Calculated results with some random noise added

Formula & Symmetry & Case & Functional & Remark & Result \\
\hline
diamond cubic Si & Fd-3m & Al on Si's site next to Al on Si's site & approximate HSE & - & (−/0) thermodynamic transition level above the valence band edge 0.74 eV \\
HfO2 & Pca21 & La on Hf's site next to N on O's site & approximate HSE & - & pair binding energy (neutral defects, positive means attraction) 1.37 eV \\
bixbyite indium oxide & #206 & $\mathrm{Al_{In}}$-$\mathrm{Zn_{In}}$ & approximate HSE & the host may rearrange around Al_In–Zn_In(+1); the host may rearrange around Zn_In(+1) & pair binding energy ($\mathrm{Al_{In}}^{×}$ + $\mathrm{Zn_{In}}^{•}$ → ($\mathrm{Al_{In}}$-$\mathrm{Zn_{In}}$)$^{•}$, positive means attraction) 0.3 eV \\
wurtzite AlN & P63mc & Hf on Al's site next to Zr on Al's site & approximate HSE & - & pair binding energy ($\mathrm{Hf_{Al}}^{×}$ + $\mathrm{Zr_{Al}}^{×}$ → ($\mathrm{Hf_{Al}}$-$\mathrm{Zr_{Al}}$)$^{×}$, positive means attraction) 1.44 eV \\
ordered Hf$_{0.5}$Zr$_{0.5}$O$_{2}$ & #7 & $\mathrm{N_{O}}$-$\mathrm{Ta_{Hf}}$, an ordered alloy & approximate HSE & - & (3+/4+) thermodynamic transition level above the valence band edge 1.65 eV \\
rhombohedral lanthanum aluminate & - & interstitial Ge ($\mathrm{Ge_{i}}$) diffusion, net charge +4 & approximate r²SCAN & - & migration barrier along [1 2 $\bar{1}$] 1.14 eV \\
wurtzite gallium nitride & #186 & $\mathrm{Fe_{Ga}}$-$\mathrm{F_{i}}$ & approximate HSE & Fe_Ga–F_i can rearrange into a lower defect; F_i can rearrange into a lower defect & pair binding energy (neutral defects, positive means attraction) 0.71 eV \\
zinc-blende InP & F-43m & Se on P's site next to a vacancy of In & approximate HSE & Se_P–v_In can rearrange into a lower defect & (2−/−) thermodynamic transition level above the valence band edge 0.82 eV \\
4H-silicon carbide & - & $\mathrm{Ga_{Si}}$-$\mathrm{Mg_{Si}}$ & approximate HSE & - & pair binding energy ($\mathrm{Ga_{Si}}$′ + $\mathrm{Mg_{Si}}$′ → ($\mathrm{Ga_{Si}}$-$\mathrm{Mg_{Si}}$)′′, positive means attraction) -0.28 eV \\
zinc-blende GaAs & F-43m & Si on Ga's site next to a vacancy of As & approximate HSE & Si_Ga–v_As can rearrange into a lower defect & (0/2+) thermodynamic transition level above the valence band edge 0.62 eV \\
SnO2 & P42/mnm & Zn migration by the interstitial mechanism, rutile, charge +2 & approximate r²SCAN & The lowest form's or the saddle's largest moves, in the smaller cell and then in HSE06, add up to over 0.8 Å, so HSE06's value is less sure & migration barrier along [0 0 1] 0.2 eV \\
low quartz (silica) & - & $\mathrm{Mg_{Si}}$-$\mathrm{Na_{i}}$ & approximate HSE & the host may rearrange around Mg_Si–Na_i(-3); Mg_Si–Na_i(-3) may not be converged; at or just beyond a band edge in HSE06 & (3−/−) thermodynamic transition level above the valence band edge 7.9 eV \\
InGaZnO4 & P2/m & Li on Zn's site next to interstitial H, an ordered alloy & approximate HSE & - & pair binding energy (Fermi energy at the valence band edge, positive means attraction) 0.26 eV \\
h-BN & P63/mmc & Si on B's site next to a vacancy of B & approximate HSE & - & (2−/−) thermodynamic transition level above the valence band edge 3.85 eV \\
cubic zinc sulfide & - & $\mathrm{V_{Zn}}$-$\mathrm{H_{i}}$ & approximate HSE & the host may rearrange around v_Zn–H_i(+1); the host may rearrange around v_Zn(+1) & pair binding energy (Fermi energy at the valence band edge, positive means attraction) 1.4 eV \\
rutile titanium dioxide & - & vacancy-mediated Cl diffusion on the O sublattice, triply positive & approximate HSE & - & 3D migration energy barrier E$_{m}$ 2.11 eV \\
monoclinic ZrO2 & P21/c & C on O's site next to Ta on Zr's site & approximate HSE & - & pair binding energy (Fermi energy at mid-gap, positive means attraction) -0.28 eV \\
cubic yttrium oxide & #206 & $\mathrm{V_{O}}$-$\mathrm{V_{Y}}$ & approximate HSE & the host may rearrange around v_O–v_Y(+3); the host may rearrange around v_O–v_Y(+2) & (2+/3+) thermodynamic transition level above the valence band edge 0.44 eV \\
zinc blende gallium antimonide & - & $\mathrm{Si_{Sb}}$-$\mathrm{V_{Ga}}$ & approximate HSE & Si_Sb–v_Ga can rearrange into a lower defect & pair binding energy ($\mathrm{Si_{Sb}}$′ + $\mathrm{V_{Ga}}$′′ → ($\mathrm{Si_{Sb}}$-$\mathrm{V_{Ga}}$)′′′, positive means attraction) -0.74 eV \\
θ-alumina & - & interstitial Ru ($\mathrm{Ru_{i}}$) diffusion, singly positive, unpaired electrons: 1 & approximate r²SCAN & - & migration barrier along [0 1 0] 0.77 eV \\
wurtzite zinc oxide & #186 & $\mathrm{Mg_{Zn}}$-$\mathrm{V_{O}}$ & approximate HSE & - & pair binding energy ($\mathrm{Mg_{Zn}}^{×}$ + $\mathrm{V_{O}}^{×}$ → ($\mathrm{Mg_{Zn}}$-$\mathrm{V_{O}}$)$^{×}$, positive means attraction) -0.33 eV \\
alpha-quartz GeO2 & P3121 & F on O's site next to Y on Ge's site & approximate HSE & the host may rearrange around F_O–Y_Ge(+2); Y_Ge can rearrange into a lower defect; the host may rearrange around Y_Ge(+2); a lower state of Y_Ge(+2) may be missing & pair binding energy (Fermi level at the host's own trapped hole's level, positive means attraction) 0.27 eV \\
2H-molybdenum disulfide & - & $\mathrm{Re_{Mo}}$-$\mathrm{V_{Mo}}$ & approximate HSE & Re_Mo–v_Mo(-3) may not be converged; at or just beyond a band edge in HSE06 & (3−/2−) thermodynamic transition level below the conduction band edge 0.08 eV \\